Learned estimates of DFT results for known or invented materials.

| compound | symmetry | system | theory | remark | result |
|---|---|---|---|---|---|
| triclinic Zn4GaAl5S12 | P1 | - | ML-HSE06 hybrid DFT | - | ρ 2.95 g/cm3 |
| trigonal Bi15Mg32CrO72 | P3 | - | ML-r2SCAN meta-GGA | - | spontaneous magnetization 0.031 T |
| TaC(001) (rock salt type)/CuPd(110) interface | - | - | ML-r2SCAN+rVV10 | this method failed a lab check | wetting angle 62 deg |
| monoclinic BeCd9InAs3Cl12 | C2/m | - | ML-r2SCAN+rVV10 | - | ρ 4.28 g/cm3 |
| tetragonal ScAl2F9 | I-4 | - | ML-r2SCAN meta-GGA | - | elastic stiffness C13 50 GPa |
| triclinic GaSi4Ag2AuS10 | P-1 | Au-on-Ga antisite, optimal growth conditions for forming the defect | ML-r2SCAN with HSE06 band edges | further charges may be stable | formation energy at the VBM for charge state 0 1.44 eV |
| BaFe3Ir4 | R-3m | - | ML-r2SCAN meta-GGA | - | total magnetic moment per atom 0.001 μB/atom |
| YCu2AlSi | I4mm | - | ML-r2SCAN meta-GGA | - | absorption cross section per unit volume of a small sphere in water from 700 to 1350 nm 7.49 μm²/μm³ |